Estimated by a model fitted to DFT

[estimated hybrid DFT (HSE06)] monoclinic ZrO2 (P21/c), C–La defect pair (C_Zr–La_Zr): binding energy (positive if they attract) (C_Zr(+3) + La_Zr(0) → C_Zr–La_Zr(+3)) = 1.25 eV
[ML-hybrid DFT (HSE06)] MgO (Fm-3m), Ga on O's site next to Li on Mg's site: binding energy (positive if they attract) (Ga_O(+5) + Li_Mg(-1) → Ga_O–Li_Mg(+4)) = 3.25 eV
[ML-estimated hybrid DFT (HSE06)] hexagonal GaN, La–vacancy defect pair (La_Ga–V_N): binding energy (positive if they attract) (between neutral defects) = 1.31 eV
[surrogate hybrid DFT (HSE06)] beta-Ga2O3 (C2/m), Ag–S defect pair (Ag_Ga–S_O): binding energy (positive if they attract) (Ag_Ga(0) + S_O(+4) → Ag_Ga–S_O(+4)) = 3.78 eV
[ML-DFT (r2SCAN)] α-quartz SiO2, Cu diffusing interstitially, 2+ charge state: migration barrier = 0.11 eV
[ML-predicted hybrid DFT (HSE06)] zinc blende GaAs, vacancy–Li defect pair (V_As–Li_i): binding energy (positive if they attract) (Fermi level at mid-gap) = 0.56 eV
[ML-estimated hybrid DFT (HSE06)] ZB InP, B–Si defect pair (B_In–Si_In): binding energy (positive if they attract) (B_In(0) + Si_In(+1) → B_In–Si_In(+1)) = -0.09 eV
[ML-predicted hybrid DFT (HSE06)] sinoite (Si2N2O), F–S defect pair (F_O–S_O): binding energy (positive if they attract) (between neutral defects) = 0.23 eV